Properties predicted by machine learning.

* Na2CrF6 [P21/c]: ML-HSE06 electronic permittivity 2.13
* CaAu2F8 [P31m]: ML-r2SCAN static dielectric constant 4.68
* V2P5O16 [#13]: ML-HSE06 hole mass 9.6 m_e
* zinc oxide (0001) with a Ni3Sb overlayer: ML-r2SCAN interface energy 1.09 J/m²